Machine-learning estimates, not calculations

Cu3Au-type VIr3(100)/cubic SiGe(110) | ML-predicted r2SCAN+rVV10 (remark: this method failed a lab check: work of separation) | work of separation (WoS): 4.49 J m⁻²
P42/mnm MgF2(101) on P4/nmm PrSF(001) | ML-predicted r2SCAN+rVV10 | work of separation (WoS): 0.5 J m⁻²